Estimated by a model fitted to DFT

Task: estimate the surrogate r²SCAN+rVV10 result for P6$_3$/mmc Be(10-10) on top of P4/mmm MnPt(110).
Answer: interface separation energy 3.88 J m⁻²

Task: estimate the surrogate r²SCAN+rVV10 result for Be(0001) on a Sr-terminated orthorhombic perovskite-type SrSnO$_3$(010) substrate (remark: this method failed a lab check: a work of adhesion's change between two substrates).
Answer: work of interfacial separation per unit area 0.99 J m⁻²

Task: estimate the surrogate r²SCAN+rVV10 result for Pm-3m LuPd(111) on Fd-3m HfW2(111).
Answer: interface separation energy 3.97 J m⁻²

Task: estimate the surrogate r²SCAN+rVV10 result for I4/m Ta$_4$N$_5$(100) on top of P4/mmm CoPt(100).
Answer: interface separation energy 3.05 J m⁻²